Q: What does ML-r2SCAN+rVV10 give for ordered Cd<sub>0.75</sub>Hg<sub>0.25</sub>S [P-43m, cubic]?
A: The formation enthalpy is -0.63 eV atom⁻¹.

Task: estimate the ML-r2SCAN+rVV10 result for Li<sub>2</sub>CdSnSe<sub>3</sub>S [P1, triclinic].
Answer: formation enthalpy -0.92 eV atom⁻¹

Q: What does ML-DFT (r2SCAN) give for Cu<sub>4</sub>Zn<sub>3</sub>Al [P4/mmm, tetragonal]?
A: The formation enthalpy is -0.15 eV atom⁻¹.

Task: estimate the ML-r2SCAN+rVV10 result for In<sub>3</sub>ZrN<sub>2</sub> [P6<sub>3</sub>/mmc, hexagonal].
Answer: formation enthalpy -0.66 eV atom⁻¹

Q: What does ML-DFT (r2SCAN) give for MoAlRh<sub>6</sub> [P-6m2, hexagonal]?
A: The formation enthalpy is -0.41 eV atom⁻¹.

Task: estimate the ML-DFT (r2SCAN) result for Ru<sub>4</sub>Co [I4/mmm, tetragonal].
Answer: formation enthalpy 0.15 eV atom⁻¹

Q: What does ML-DFT (r2SCAN) give for CaLaAs<sub>2</sub> [Amm2, orthorhombic]?
A: The formation enthalpy is -1.46 eV atom⁻¹.

Q: What does ML-DFT (r2SCAN) give for Zn<sub>14</sub>GaCo<sub>3</sub>Ni<sub>2</sub> [I4/mmm, tetragonal]?
A: The formation enthalpy is -0.07 eV atom⁻¹.

Task: estimate the ML-DFT (r2SCAN) result for Hf<sub>3</sub>Ta<sub>6</sub>Co<sub>10</sub>Si<sub>2</sub>S<sub>18</sub> [I-4, tetragonal].
Answer: formation enthalpy -0.91 eV atom⁻¹

Q: What does ML-DFT (r2SCAN) give for Y2AgPtGe2 [Imm2]?
A: The formation enthalpy is -0.91 eV atom⁻¹.

Task: estimate the ML-DFT (r2SCAN) result for Cs<sub>2</sub>Sr<sub>2</sub>Ga<sub>4</sub>O<sub>9</sub> [Pm, monoclinic].
Answer: formation enthalpy -2.31 eV atom⁻¹

Task: estimate the ML-DFT (r2SCAN) result for Li<sub>2</sub>PbMgO<sub>4</sub> [I-4m2, tetragonal].
Answer: formation enthalpy -1.90 eV atom⁻¹